formula & functional & remark & metal gate effective work function [eV] \\
\hline
interface between crystalline HfAlN$_{2}$ and a-Al$_{2}$O$_{3}$ & ML-DFT-r2SCAN & a learned potential made the glass; this method failed a lab check & 3.44 \\
crystalline Si3AlN4 on amorphous HfSiO4 with 7 O/nm² between them & ML-DFT-r2SCAN & a learned potential made the glass; this method failed a lab check & 4.76 \\
Ru3Sc on amorphous ZrO2 & ML-DFT-r2SCAN & a learned potential made the glass; this method failed a lab check & 4.02 \\
Pt3Mo on amorphous HfO2 & ML-DFT-r2SCAN & a learned potential made the glass; this method failed a lab check & 4.73 \\
interface between InRu and a-Al$_{2}$O$_{3}$ & ML-DFT-r2SCAN & a learned potential made the glass; this method failed a lab check & 3.99 \\
interface between IrIn and a-Al$_{2}$O$_{3}$ & ML-DFT-r2SCAN & a learned potential made the glass; this method failed a lab check & 4.14 \\
interface between crystalline Hf$_{3}$ZrN$_{4}$ and a-HfO$_{2}$, interfacial oxygen 2 nm⁻² & ML-DFT-r2SCAN & a learned potential made the glass; this method failed a lab check & 3.62 \\
interface between La$_{3}$Rh and a-HfO$_{2}$ & ML-DFT-r2SCAN & a learned potential made the glass; this method failed a lab check & 3.28 \\